MgZn3S4 (P-4m2) / ML-r2SCAN meta-GGA / εs: 8.0
Sr2NiAl (R3m), (0001) surface / ML-RPBE / ΔE_CH3* (RPBE): 0.42 eV
YAlO3(100)/Mo(110) interface / ML-r2SCAN+rVV10 with HSE06 band edges / n-type Schottky barrier: 2.87 eV
amorphous Sr81Hf19 oxide / ML-r2SCAN+rVV10 (remark: a learned potential made the glass) / gravimetric density: 5.32 g/cm3